Surrogate-model predictions

surrogate r2SCAN+rVV10 run on monoclinic V2O5(001)/orthorhombic TcP3(100) interface finished: ideal work of separation = 0.8 J m⁻²
surrogate r2SCAN+rVV10 run on B2 LiTl(110)/orthorhombic GeAsSe(001) interface (remark: this method failed a lab check: work of separation) finished: ideal work of separation = 0.6 J m⁻²
surrogate r2SCAN+rVV10 run on cubic CaO(100)/orthorhombic CaSO4(010) interface finished: ideal work of separation = 0.5 J m⁻²
surrogate r2SCAN+rVV10 run on cubic LaPd3(111)/tetragonal Mo2N(001) interface finished: ideal work of separation = 2.6 J m⁻²
surrogate r2SCAN+rVV10 run on Cmcm CaAg(001) on P63/mmc Mg(10-10) finished: ideal work of separation = 1.4 J m⁻²
surrogate r2SCAN+rVV10 run on hexagonal Ho(10-10)/cubic K2O(111) interface (remark: this method failed a lab check: work of separation) finished: ideal work of separation = 0.9 J m⁻²
surrogate r2SCAN+rVV10 run on Pnnm Bi2O2S(110) on Pnma CuSbS2(001) finished: ideal work of separation = 0.5 J m⁻²
surrogate r2SCAN+rVV10 run on cubic Ir(110)/hexagonal LiPd(10-11) interface finished: ideal work of separation = 3.6 J m⁻²
surrogate r2SCAN+rVV10 run on Cu(001)/Li2O(110) stack (remark: this method failed a lab check: a work of adhesion's change between two substrates) finished: ideal work of separation = 1.1 J m⁻²
surrogate r2SCAN+rVV10 run on tetragonal TiAl(101)/tetragonal Sn(110) interface finished: ideal work of separation = 2 J m⁻²
surrogate r2SCAN+rVV10 run on Pm-3m TbMg(110) on Pca21 CoAsS(010) (remark: this method failed a lab check: work of separation) finished: ideal work of separation = 2.7 J m⁻²
surrogate r2SCAN+rVV10 run on Fd-3m ZrMo2(111) on P63/mmc Mo2GaC(0001) finished: ideal work of separation = 6.3 J m⁻²
surrogate r2SCAN+rVV10 run on tetragonal Pt3Ge(112)/orthorhombic Sr2Nb2O7(010) interface (remark: this method failed a lab check: work of separation) finished: ideal work of separation = 0.9 J m⁻²
surrogate r2SCAN+rVV10 run on P21/c Co2Al9(101) on P63/mmc Hf(0001) finished: ideal work of separation = 4 J m⁻²
surrogate r2SCAN+rVV10 run on cubic YB6(111)/hexagonal LaCu2(0001) interface finished: ideal work of separation = 2.2 J m⁻²
surrogate r2SCAN+rVV10 run on Fm-3m ErSb(100) on Im-3m Li(100) finished: ideal work of separation = 1.3 J m⁻²